{"formula": "Mg₃Sb₄As₄", "sg": "Pc, no. 7", "xc": "ML-HSE06, on the structure from r2SCAN+D4", "electronic permittivity in HSE06": 11.1}
{"formula": "C2/m NiPS3(001) on Pn-3m Cu2O(110)", "xc": "ML-r2SCAN+rVV10", "remark": "this method failed a lab check", "work of separation [J/m²]": 0.71}
{"formula": "amorphous Ge₄₈Sb₂₂Te₃₀", "xc": "ML-r2SCAN+rVV10", "remark": "a learned potential made the glass", "density [g/cm³]": 5.62}
{"formula": "carbon dioxide", "sg": "P2₁/c, no. 14", "case": "V_O center", "xc": "ML-r2SCAN meta-GGA", "remark": "further charges may be stable", "transition level above valence band (0/-1) [eV]": 6.82}